Learned estimates of DFT results for real and hypothetical materials (not first-principles results):

We ran ML-r²SCAN on BaSrZn2SnSi (space group P3m1) (remark: probably metallic, and in good metals electrons carry most of the heat) and found that its lower limit of lattice thermal conductivity is 0.562 W m-1 K-1.
We ran ML-r²SCAN on NaZn(TeO4)F (space group Pnma) and found that its lower limit of lattice thermal conductivity is 1.02 W m-1 K-1.
When Ba2P5O9 (space group P4/mmm) is calculated with ML-r²SCAN, the lower limit of lattice thermal conductivity is 0.87 W m-1 K-1.
We ran ML-r²SCAN on Eu2AgPu (space group Fm-3m) (remark: probably metallic, and in good metals electrons carry most of the heat) and found that its lower limit of lattice thermal conductivity is 0.310 W m-1 K-1.